Learned estimates of DFT results for known or invented materials (not calculations):

We ran ML-r²SCAN on Mo2Y3 (I4/mmm) and found that its average sound velocity is 2.6 km/s.